Estimates, from a fitted model

Columns: ML-estimated bulk modulus [GPa]; ML-estimated thermal conductivity λ [W/(m K)]; ML-estimated T_m [K]; ML-estimated Youngs modulus [GPa]
CrPd3 = 167, 27.4, 1633, 178
Hf0.445Ti0.445B2 = 247, 88, 3390, 556
N3Ru7 = 309, 16.8, 1662, 285
Cd3Ce2P8Sn3 = 65, 2.60, 1186, 80
Tl2CoSe2 = 30.0, 1.19, 921, 34.7
NaZn(SO4)F·2H2O (P21/m) = 41.0, 1.09, 711, 49.5
FGe2S8Sm3 (Pnma) = 58, 1.06, 1399, 71
Sr2Fe0.74Ni0.25Te0.72Se0.18O6 (C2/m) = 148, 2.83, 1707, 153
MnSH8C2F2O4 = 24.0, 1.41, 486, 26.8
CaRu4Sb12 = 100, 2.21, 1361, 126
Pt2Mo3P (P4132) = 316, 4.85, 1825, 300
Yb0.8Sr0.2P = 86, 2.32, 1965, 98
Ga2HgO4 = 160, 4.25, 1411, 130
IrO4Pb2 = 95, 1.93, 1221, 87
CCs2Eu2O2 = 32.4, 1.36, 1198, 43.1
Fe0.9Ni0.1 = 146, 54, 1644, 182